| compound | symmetry | system | method | remark | transition level above valence band (0/-1) [eV] |
|---|---|---|---|---|---|
| ordered Al₀.₅In₀.₃₇₅Ga₀.₁₂₅As₀.₅P₀.₅ | P-1 | Vac(P) center | ML-r²SCAN with HSE06 band edges | further charges may be stable | 1.16 |
| ordered Mg₀.₂₅Zn₀.₇₅O | Cm | Hᵢ center | ML-DD-RSH-CAM | further charges may be stable | 4.96 |
| Ba₂Sn | Pnma | K(Ba) center | ML-HSE06 hybrid DFT | further charges may be stable | 0.00 |
| Ca₄O₉Ta₂ | P2₁/c | Mo(Ta) center | ML-r²SCAN with HSE06 band edges | further charges may be stable | 4.25 |
| Pr3Si2O7Cl3 | P21 | interstitial Cl | ML-HSE06 hybrid DFT | further charges may be stable; 4f levels left out | 2.03 |
| Ca₃CdS₄ | P4/mmm | As(S) center | ML-r²SCAN+rVV10 with HSE06 band edges | further charges may be stable | 1.00 |
| InGaP2 | I-42d | interstitial P | ML-r²SCAN with HSE06 band edges | further charges may be stable | 1.29 |
| SrMg3SiN4 | I41/a | Ta on Si's site | ML-r²SCAN with HSE06 band edges | further charges may be stable | 3.70 |
| Fe2AlN3 | Imm2 | N on Fe's site | ML-HSE06 hybrid DFT | further charges may be stable | 1.88 |
| BCaGaO₄ | Ccc2 | N(O) center | ML-DD-RSH-CAM | further charges may be stable | 5.08 |
| Li10Zn9Mo3AtN15 | Pmn21 | N vacancy | ML-HSE06 hybrid DFT | further charges may be stable | 2.75 |
| BaPdTeO6 | P312 | Rb on Ba's site | ML-DD-RSH-CAM | further charges may be stable | 1.51 |